crystal  symmetry  method  density [g/cm³]
PuSSe  P4/nmm, #129  ML-r2SCAN+rVV10  8.92